According to ML-r²SCAN, bismuth platinum oxide (Bi<sub>7</sub>Pt<sub>3</sub>O<sub>18</sub>) in Cm, no. 8 has an estimated energy gap of 0.00 eV.